Surrogate-model predictions

ML-HSE06 gives C on the Si sublattice directly beside one Cr atom in an interstitial position in β-Si3N4 a E_B (neutral) of 2.53 eV.

surrogate HSE06 predicts that one S atom in place of a host Si atom next to an extra Mn atom between lattice sites in diamond cubic Si (remark: shallow levels aren't counted) has a +1/0 level relative to the VBM of 1.03 eV.

ML-HSE06 gives the first-neighbour pair formed by N on the O sublattice and the Mo_Ga substitutional defect in β-Ga2O3 a neutral binding energy of 1.5 eV.

ML-predicted HSE06 gives a nearest-neighbor pair of interstitial sulfur and yttrium on the molybdenum site in bulk 2H-MoS2 a fixed-charge binding energy for Y_Mo(-1) + S_i(+1) → Y_Mo–S_i(0) of 1.78 eV.

ML-predicted r2SCAN predicts that diffusing Ru interstitials in charge state +2 in monoclinic ZrO2 has a migration barrier of 3.4 eV.

ML-predicted r2SCAN gives the Hf_Al-V_Al pair in Al (Fm-3m) (fcc) a long-range migration barrier of 1.83 eV.

ML-predicted HSE06 gives a Cl atom occupying an As site next to Y in place of one Ga atom in cubic GaAs a binding energy of the 0 complex of 0.62 eV.

surrogate HSE06 predicts that the As_O substitutional defect next to the F_i defect in α-quartz SiO2 has a pair binding energy (As_O(+1) + F_i(-1) → As_O–F_i(0)) of 3.12 eV.

estimated HSE06 gives Sr on Hf's site next to Ti on Hf's site in hafnon (HfSiO4) a fixed-charge binding energy for Sr_Hf(-1) + Ti_Hf(0) → Sr_Hf–Ti_Hf(-1) of 0.49 eV.

surrogate HSE06 predicts that the S_O-Fe_i complex in MgO (Fm-3m) has an energy gain upon S_O(0) + Fe_i(+1) → S_O–Fe_i(+1) of 0.21 eV.

estimated HSE06 gives Be on Si's site next to Lu on Si's site in ZrSiO4 (I41/amd) a neutral-state association energy of 1.69 eV.

estimated HSE06 predicts that K substituting for Si and a single O atom replacing N side by side in orthorhombic Si2N2O has a complex binding energy, K_Si(-3) + O_N(0) → K_Si–O_N(-3) of 2.53 eV.

ML-predicted r2SCAN predicts that interstitial Br diffusion in Cu2O (Pn-3m) (cuprite, charge -1) has an activation energy for migration of 0.22 eV.

ML-estimated HSE06 predicts that a nearest-neighbor pair of interstitial beryllium and indium substituting for aluminum in wurtzite AlN (remark: shallow levels aren't counted) has a thermodynamic +2/0 level above the valence band of 3.74 eV.

ML-HSE06 predicts that a complex of substitutional B on the C sublattice and Te replacing a C atom in 4H-SiC (P63mc) has a neutral binding energy of 2.54 eV.

ML-predicted HSE06 gives a complex of a vacancy on the Ge sublattice and one Cu atom in place of a host Si atom at nearest-neighbour separation in zinc-blende SiGe (F-43m) (an ordered alloy) a binding energy of the neutral pair of 1.69 eV.